Learned estimates of DFT results for real and hypothetical materials (not simulated directly):

ML-r2SCAN gives a (111)-oriented surface of Mn$_{6}$GePo$_{4}$ in #129 (from the bulk band edges) an ionisation energy of 4.59 eV. ML-r2SCAN predicts that amorphous indium-germanium-selenium-sulfur (25 at.% In, 7 at.% Ge, 58 at.% Se and 10 at.% S) (remark: a learned potential made the glass) has a static relative permittivity of 15.1. ML-r2SCAN+U predicts that a neutral O vacancy defect (VO) in Re$_{2}$La$_{2}$O$_{7}$ in #58 (under oxygen-rich conditions) has an energy of formation of 4.64 eV. ML-r2SCAN with HSE06 band edges gives Zr on Sc's site in Na2ScInO4 in P-3m1 (remark: further charges may be stable) an ε(+1/0) − E$_{v}$ of 4.23 eV.